Approximate values from a learned model for real and hypothetical materials (not calculations).

[ML-r2SCAN+U] BaMg2V2Se8 (barium magnesium vanadium selenide) [P-4], T = 300 K: isotope-pure lattice thermal conductivity (LTC) = 0.55 W/m·K
[ML-r2SCAN+rVV10] C13SbN2H11Br2 [P1]: average electron effective mass = 4.7 mₑ
[ML-DFT-r2SCAN] a-As54Te36Ge10 (remark: a learned potential made the glass): low-frequency dielectric constant = 20.2
[ML-r2SCAN+rVV10] BL CsHg5Cl11 (remark: this method failed a lab check): reversible work of separation per unit interface area = 0.375 J/m2
[ML-DFT-r2SCAN] Ti2N/Si(100) contact: γ_int = 1.28 J/m2
[ML-r2SCAN+rVV10] C6H5N3O [P21/c]: bulk elastic modulus = 15.3 GPa
[ML-DFT-r2SCAN] InAsO4 [I41/amd]: ε∞ = 3.66
[ML-DFT-r2SCAN] CsCuPo3Se [P212121]: clamped-ion permittivity ε∞ computed with the r2SCAN functional = 13.9
[ML-r2SCAN+rVV10 with HSE06 band edges] P-3m1 Ti2O(0001) on P-3m1 AgScSe2(0001) (remark: this method failed a lab check): φBn = 0.12 eV
[ML-DFT-r2SCAN] Y16VRh15 intermetallic [C2/m]: formation enthalpy = -0.78 eV/atom
[ML-r2SCAN+rVV10] amorphous Hf39Al35La22Ti4 oxide (remark: a learned potential made the glass): density ρ = 6.61 g cm⁻³
[ML-r2SCAN+rVV10] MgScGaTe3 (magnesium scandium gallium telluride) [Cmcm]: effective mass of holes = 0.43 mₑ
[ML-r2SCAN+rVV10] RbTbS2(10-14) [R-3m]/LiPb(10-11) [R-3m] interface (remark: this method failed a lab check): work of separation (WoS) = 0.73 J/m2
[ML-DFT-r2SCAN] Eu2Mg3Ru intermetallic [P4/mmm]: room-temperature resistivity = 20.7 uOhm cm
[ML-DFT-r2SCAN] NbCu3 [Pm-3m], (310) surface: work function φ = 4.32 eV
[ML-DFT-HSE06] Pr3GaTe2 (praseodymium gallium telluride) [Fddd] (remark: 4f levels left out): estimated electronic band gap = 0.00 eV
[ML-r2SCAN+rVV10 with HSE06 band edges] CoAl(110) on GaN(10−10) (wurtzite structure): φBn = 1.34 eV
[ML-r2SCAN+rVV10 with HSE06 band edges] monolayer GaS on Rh(100) (remark: this method failed a lab check): φBn = 1.05 eV
[ML-r2SCAN and r2SCAN+rVV10] ordered Sr0.75Ba0.25Te [Cmmm]: static εr = 10.6
[ML-r2SCAN with HSE06's shift] amorphous N46Nb37Zr17 oxide (remark: a learned potential made the glass; this method failed a lab check): estimated Tauc optical gap = 4.00 eV
[ML-DFT-r2SCAN] KCa2ReN4 (potassium calcium rhenium nitride) [Pmn21]: average electron effective mass = 2.49 mₑ
[ML-r2SCAN with HSE06 band edges] MgGa2O4 (magnesium gallium oxide) [Pnma], Mg interstitial (Mg_i), in the growth limit that most favours this defect (remark: further charges may be stable): formation energy ΔEf with the Fermi level at the center of the bandgap = 3.22 eV
[ML-DFT-HSE06] Rb2BeH4 (rubidium beryllium hydride) [Pnma], (010) surface, from the bulk band edges: valence band maximum below the vacuum level = 5.83 eV
[ML-DFT-r2SCAN] CaCuSi2P [Pbam], (101) surface: surface formation energy = 0.83 J/m2
[ML-DFT-r2SCAN] CsIn3Se5 [P2/m], (101) surface: valence band maximum below the vacuum level = 4.78 eV
[ML-r2SCAN with HSE06 band edges] CsAu2As (cesium gold arsenide) [Cmcm], vacant Au site (Va_Au), in the growth limit that most favours this defect (remark: further charges may be stable): formation energy ΔEf with the Fermi level at the center of the bandgap = 0.50 eV
[ML-r2SCAN+rVV10] SnN4O12 [P21/c], (20-1) surface: valence band maximum below the vacuum level = 8.57 eV
[an ML model of a dielectric-dependent hybrid+SOC] LaScxLu1−xO3 (x = 0.75)/LaScxLu1−xO3 (x = 0.25) heterojunction on a (001) PbHfO3 substrate (remark: this method failed a lab check): valence band offset of LaSc0.75Lu0.25O3 with respect to LaSc0.25Lu0.75O3 = -0.16 eV
[ML-r2SCAN+rVV10 with HSE06 band edges] Zr(10-11) [P63/mmc]/ZnPtF6(01-12) [R-3] Schottky contact (remark: this method failed a lab check): φBn = 0.96 eV
[ML-r2SCAN+rVV10] BeTe(110) [F-43m]/CaO(100) [Fm-3m] interface (remark: this method failed a lab check): work of separation (WoS) = 0.26 J/m2
[ML-r2SCAN+U] Bi2CoMnO6 (bismuth cobalt manganese oxide) [P-1]: modulus of rigidity = 58 GPa
[ML-r2SCAN+rVV10] Sn2SeO3 [Cm]: effective mass of holes = 1.34 mₑ